Machine-learning estimates for possibly hypothetical materials (not simulated directly)

| formula | symmetry | theory | interband part of Im ε(ω) at a photon energy of 1 eV |
|---|---|---|---|
| cubic CuBe2S4 | Fd-3m, #227 | ML-r²SCAN | 8.9 |
| Mg10ScAg8Pt | P4/mmm | ML-r²SCAN | 35.1 |
| TiCrIr6 | P-6m2 | ML-r²SCAN | 41.6 |
| orthorhombic Hf3Au | Cmcm, #63 | ML-r²SCAN | 38.1 |
| orthorhombic Mg2Bi | Cmc2_1, #36 | ML-r²SCAN | 21.3 |
| cubic WMnCo4 | F-43m, #216 | ML-r²SCAN | 53.7 |
| tetragonal TiPd5Zn4 | P4/mmm, #123 | ML-r²SCAN | 39.0 |
| orthorhombic PmMnAl2 | Cmmm, #65 | ML-r²SCAN | 34.1 |
| triclinic SrLaZnTl | P-1, #2 | ML-r²SCAN | 37.5 |
| rhombohedral Sc2Ni3Ga2 | R-3m, #166 | ML-r²SCAN | 31.6 |
| monoclinic Sr3Au4Al2 | C2/m, #12 | ML-r²SCAN | 31.5 |
| tetragonal Ti3NiGa2 | P4/mmm, #123 | ML-r²SCAN | 33.5 |
| LaPtTlH2 | P63/mmc | ML-r²SCAN | 22.9 |
| Hf3Bi | I4/mmm | ML-r²SCAN | 28.6 |
| Ta9Mn3Zn3Ga12Ag | R-3 | ML-r²SCAN | 37.8 |
| tetragonal La2YAlC | P4/mmm, #123 | ML-r²SCAN | 23.6 |
| triclinic YSc3La2 | P1, #1 | ML-r²SCAN | 40.4 |
| orthorhombic NbRuRhPd | Pmmm, #47 | ML-r²SCAN | 41.9 |
| orthorhombic Ni6B2P | Immm, #71 | ML-r²SCAN | 39.5 |
| hexagonal Hf3Ni2Ga3 | P-62m, #189 | ML-r²SCAN | 38.9 |
| orthorhombic SrAuCr2Ga | Imm2, #44 | ML-r²SCAN | 26.7 |
| tetragonal LaAl3In4Fe29Pt | I4mm, #107 | ML-r²SCAN | 39.9 |
| Zr2Pd | P-3 | ML-r²SCAN | 51.9 |
| orthorhombic La2Rh9Al16 | Immm, #71 | ML-r²SCAN | 34.0 |
| orthorhombic CeFe3B2 | Cmmm, #65 | ML-r²SCAN | 41.0 |
| Fe3Ni4BiIr3Au | P4/mmm | ML-r²SCAN | 47.7 |
| monoclinic Ru5AuTe4 | C2/m, #12 | ML-r2SCAN+rVV10 | 26.9 |
| Pd8Mg2Sb | C2/m | ML-r²SCAN | 34.3 |
| orthorhombic Ga2Cu5Al | Pbam, #55 | ML-r²SCAN | 20.7 |
| orthorhombic CaCuGe3 | Pnn2, #34 | ML-r²SCAN | 31.7 |
| tetragonal Sr3Y3Ir4Au2 | P4/mmm, #123 | ML-r²SCAN | 39.2 |
| tetragonal Rh12Cu3Mg | P4/mmm, #123 | ML-r²SCAN | 73 |